Surrogate-model predictions

ML-HSE06 gives As on O's site next to interstitial Cr in alpha-Al2O3 (space group R-3c) an E$_{bind}$ (energy released on pairing) for neutral defects of 3.02 eV.

ML-HSE06 gives the $\mathrm{Ni_{i}}$-$\mathrm{O_{C}}$ associate in 3C-CSi (space group F-43m) an E$_{bind}$ (energy released on pairing) for $\mathrm{O_{C}}$[+1] + $\mathrm{Ni_{i}}$[0] -> ($\mathrm{O_{C}}$–$\mathrm{Ni_{i}}$)[+1] of 0.77 eV.

ML-HSE06 gives the $\mathrm{H_{i}}$-$\mathrm{Ti_{Ga}}$ associate in zincblende AsGa an E$_{bind}$ (energy released on pairing) for $\mathrm{Ti_{Ga}}$[+1] + $\mathrm{H_{i}}$[+1] -> ($\mathrm{Ti_{Ga}}$–$\mathrm{H_{i}}$)[+2] of -0.18 eV.

surrogate HSE06 predicts that the $\mathrm{Mg_{Zn}}$-$\mathrm{I_{O}}$ associate in zincite (OZn) has an E$_{bind}$ (energy released on pairing) for $\mathrm{I_{O}}$[+2] + $\mathrm{Mg_{Zn}}$[0] -> ($\mathrm{I_{O}}$–$\mathrm{Mg_{Zn}}$)[+2] of 0.05 eV.

estimated HSE06 gives the $\mathrm{H_{i}}$-$\mathrm{Mn_{Al}}$ associate in wurtzite AlN (space group P6$_{3}$mc) (remark: shallow levels aren't counted) a charge-state transition level (+1/0) referenced to the VBM of 1.53 eV.

ML-HSE06 predicts that the $\mathrm{V_{Ga}}$-$\mathrm{Se_{O}}$ associate in beta-Ga$_{2}$O$_{3}$ (space group C2/m) (remark: shallow levels aren't counted) has a charge-state transition level (+3/+1) referenced to the VBM of 2.18 eV.

surrogate HSE06 gives the $\mathrm{Mn_{i}}$-$\mathrm{C_{O}}$ associate in cubic O$_{3}$Y$_{2}$ an E$_{bind}$ (energy released on pairing) for $\mathrm{C_{O}}$[+2] + $\mathrm{Mn_{i}}$[+1] -> ($\mathrm{C_{O}}$–$\mathrm{Mn_{i}}$)[+3] of 1.02 eV.

ML-predicted r2SCAN predicts that $\mathrm{B_{i}}$ diffusion in orthorhombic F$_{3}$Y (3+ charge state) has a migration barrier of 1.06 eV.